Approximate values from a learned model for known or invented materials (not simulated directly).

Calculations on N at infinite dilution in Au with ML-r²SCAN yield an enthalpy of solution from the pure element of 3.1 eV.

With ML-r2SCAN+rVV10, we obtain for Zr2PoO7 [P1] a formation energy from the elements of -2.5 eV/atom.

With ML-r2SCAN with hybrid band edges, we obtain for a-Al0.7Hf0.3O1.2N0.3 in contact with 4H-SiC (remark: a learned potential made the glass; this method failed a lab check) a conduction-band edge of Al0.7Hf0.3O1.2N0.3 above that of 4H-SiC of 0.8 eV.

With ML-r2SCAN+rVV10, we obtain for amorphous Ta0.77Zr0.23Ox (remark: a learned potential made the glass) a per-atom formation energy of -3.2 eV/atom.

Calculations on a hexagonal NbAu2(11-20)/chalcopyrite MgGeP2(110) Schottky contact with ML-r2SCAN+rVV10 with HSE06 band edges (remark: this method failed a lab check) yield an n-type barrier height of 0.9 eV.

With ML-r²SCAN, we obtain for Mg2FeGeS4 [I-4] an electron effective mass of 4 m_e.

Calculations on AlZn6Ca [No. 123] with ML-r²SCAN yield a formation energy from the elements of -0.2 eV/atom.

Calculations on Hg3S4 [No. 166] with ML-r2SCAN+rVV10 yield a predicted E_gap of 0.0 eV.

Calculations on β-In0.5Al0.5GaO3/β-Al0.5In0.25Ga1.25O3 on β-In0.25Ga1.75O3(001) with an ML model of a dielectric-dependent hybrid+SOC (remark: this method failed a lab check) yield a valence-band edge of β-Al0.5In0.5GaO3 above that of β-Al0.5In0.25Ga1.25O3 of 0.1 eV.

Calculations on MoSn4Ga4Nb2Sc [No. 38] with ML-r²SCAN yield a shear modulus G of 82 GPa.

Calculations on the TaPb2F9(201) surface [No. 198] (from the bulk band edges) with ML-HSE06 yield an E_vac − E_VBM of 9.4 eV.

With ML-r2SCAN+rVV10, we obtain for amorphous Zn0.4Si0.31P0.2Al0.09Ox (remark: a learned potential made the glass) a Young's modulus E of 68 GPa.

With ML-PBEsol+SOC, we obtain for LiSe2 [No. 164] a ρ(300 K) of 38 μΩ cm.

Calculations on InAs/In0.75Al0.25As0.875Sb0.125 on AlP0.125Sb0.875(110) with ML-HSE06+SOC (remark: this method failed a lab check) yield a conduction-band edge of In0.75Al0.25As0.875Sb0.125 above that of InAs of 0.3 eV.

Calculations on SnPbMg2Rb4 [No. 147] with ML-r²SCAN yield a hole effective mass m_p* of 1.7 m_e.

Calculations on the MgAu–InGaP2(110) interface with ML-r²SCAN yield an interfacial energy γ of 0.6 J m-2.